Estimated by a model fitted to DFT

β-Ga2O3 [C2/m], Te on O's site next to interstitial F by ML-predicted HSE06 hybrid DFT => binding energy (positive if they attract) (between neutral defects) 1.23 eV
zinc-blende GaAs [F-43m], Ca on Ga's site next to interstitial Be by ML-HSE06 hybrid DFT => binding energy (positive if they attract) (between neutral defects) 1.74 eV
zircon-type ZrSiO₄, diffusion of interstitial N, charge state -1 by ML-r2SCAN meta-GGA => migration barrier 1.31 eV
3C-SiC, diffusion of interstitial vanadium, charge state 0 by ML-estimated HSE06 hybrid DFT => migration barrier 2.57 eV